Surrogate-model predictions

monoclinic HfO2, substitutional Al on the Hf sublattice next to P in place of one Hf atom; ML-HSE06 (remark: shallow levels aren't counted); transition level above valence band (-2/-4): 5.24 eV
β-Ga2O3, W_Ga-V_Ga complex; ML-HSE06 (remark: shallow levels aren't counted); (+2/+1) level measured from the valence band maximum: 1.2 eV
α-quartz SiO2 (space group P3221), Mg_Si-V_Si complex; surrogate HSE06 (remark: shallow levels aren't counted); ε(-4/-5) − E_V: 6.52 eV
4H-SiC, Be on Si's site next to Se on Si's site; ML-HSE06 (remark: shallow levels aren't counted); thermodynamic 0/-1 level above the valence band: 2.8 eV
monoclinic ZrO2 (space group P21/c), N on O's site next to interstitial vanadium (V, which isn't a vacancy); ML-HSE06 hybrid DFT (remark: shallow levels aren't counted); transition level above valence band (+5/+4): 1.06 eV
hexagonal GaN, Hf on Ga's site next to interstitial C; ML-predicted HSE06 (remark: shallow levels aren't counted); thermodynamic +1/0 level above the valence band: 2.24 eV
α-Al2O3 (space group R-3c), Cd_Al-N_O pair; estimated HSE06 (remark: shallow levels aren't counted); E(+3/+2) − E_VBM: 0.78 eV